Estimates, from a fitted model

ML-estimated bulk modulus K [GPa]:
LuVS$_{4}$ is 54
K$_{0.9506}$Rb$_{0.0194}$Sb$_{2}$ is 18.2
NaLaSb$_{2}$ is 42.1
Rb$_{2}$Mn$_{3}$Te$_{4}$ is 19.4
NdZr$_{4}$As$_{12}$ is 104
Eu$_{3}$In$_{3}$Se$_{4}$S$_{4}$ is 48.4
Y2Mo3O is 153
BaCl$_{0.25}$I$_{0.75}$F is 38.5